Compound & Space group & Method & Imaginary part of the interband dielectric function at 1 eV \\
\hline
Ta$_4$InN$_3$ & P6$_3$/mmc, no. 194 & ML-r²SCAN & 40 \\